Neural-network predictions (not first-principles results)

Pd₅ZnSe [P4/mmm, #123] / ML-r²SCAN (remark: without LO-TO splitting) / top zone-centre optical mode 232 cm-1
La₂MgZnS₅ [R3̄, #148], at 300 K / ML-r²SCAN / isotopically pure κ_ph 1.49 W/m-K
HfNi2Ga on Ga2AsSb(001) / ML-r²SCAN / interface energy E_int 0.63 J/m2
Pd₈H₁₀O₈ [P2₁/c, #14] / ML-HSE06 / predicted bandgap 0.04 eV